Surrogate-model predictions

At the ML-estimated r²SCAN+rVV10 level, hexagonal ZrNi3 (10-11) with an anti-ThCr2Si2-type Gd2BiO2 (001) overlayer shows a work of separation of 3.09 J m-2.
At the ML-estimated r²SCAN+rVV10 level, cubic ZrB12 (111) with a cubic PdCu3 (100) overlayer shows a work of separation of 4.14 J m-2.
At the ML-estimated r²SCAN+rVV10 level, fcc Au (110) with a hexagonal Ru (10-10) overlayer shows a work of separation of 3.27 J m-2.
At the ML-estimated r²SCAN+rVV10 level, hexagonal PbI2 (0001) [4H polytype] with a rhombohedral Al2O3 (01-12) overlayer shows a work of separation of 0.28 J m-2.
According to ML-estimated r²SCAN+rVV10, hexagonal Sr (0001) with a hexagonal Be (10-11) overlayer has a work of separation of 1.79 J m-2.
At the ML-estimated r²SCAN+rVV10 level, orthorhombic Co2Si (100) with a CrB-type TaB (010) overlayer shows a work of separation of 6.47 J m-2.
At the ML-estimated r²SCAN+rVV10 level, β-Mn-type Mo3Al2C (110) with a body-centered tetragonal In (110) overlayer shows a work of separation of 2.35 J m-2.
At the ML-estimated r²SCAN+rVV10 level, Pm-3m NdB6(111) on Fm-3m Pb(110) shows a work of separation of 0.83 J m-2.
At the ML-estimated r²SCAN+rVV10 level, orthorhombic V6Si5 (010) with an orthorhombic W2C (010) overlayer shows a work of separation of 4.77 J m-2.
According to ML-estimated r²SCAN+rVV10, Pm-3m LaPb3(110) on R-3c RhF3(10-14) (remark: this method failed a lab check: work of separation) has a work of separation of 4.21 J m-2.
According to ML-estimated r²SCAN+rVV10, orthorhombic InS (010) with a cubic GaP (110) overlayer has a work of separation of 1.28 J m-2.
At the ML-estimated r²SCAN+rVV10 level, cubic GaN (110) with a rhombohedral HgIn (10-14) overlayer (remark: this method failed a lab check: work of separation) shows a work of separation of 1.25 J m-2.